Rough figures, taken from calculations and perturbed at random

Calculations on a complex of Si occupying one C site and the Mg-on-Si substitution at nearest-neighbour separation in 4H-SiC [P63mc] with approximate HSE06 (remark: Mg_Si–Si_C(+4) may not be converged) yield a fixed-charge binding energy for Mg_Si(+1) + Si_C(+1) + 2 h⁺ → Mg_Si–Si_C(+4) of 4.69 eV.
Calculations on substitutional Sr on the Hf sublattice beside N substituting for O in monoclinic HfO2 with approximate HSE06 (remark: N_O–Sr_Hf(0) has rearranged away from the named sites; the host may rearrange around N_O–Sr_Hf(0); the host may rearrange around Sr_Hf(0)) yield a E_B (neutral) of 2.66 eV.